Estimated by a model fitted to DFT

With ML-estimated HSE06, we obtain for the V_C defect immediately neighbouring a single Bi atom replacing Si in 4H-SiC a charge-neutral pair binding energy of 3.47 eV. Calculations on a nearest-neighbor pair of an extra, interstitial O atom and a Lu atom occupying a Hf site in monoclinic HfO2 with ML-HSE06 yield a binding energy (positive if they attract) (Lu_Hf(-1) + O_i(+1) → Lu_Hf–O_i(0)) of 0.61 eV. With ML-estimated HSE06, we obtain for the Al_Si-Ti_Si complex in diamond cubic Si (Fd-3m) a binding energy in the neutral charge state of 0.37 eV. Calculations on the Lu_Al-Fe_i pair in α-Al2O3 with ML-HSE06 yield a charge-conserving binding energy for Lu_Al(0) + Fe_i(+3) → Lu_Al–Fe_i(+3) of 0.22 eV. With ML-HSE06, we obtain for a single Be interstitial in the first coordination shell of the Ge-on-Ga substitution in wurtzite GaN an energy lowering upon pairing, Ge_Ga(+1) + Be_i(+2) + 2 e⁻ → Ge_Ga–Be_i(+1) of 0 eV.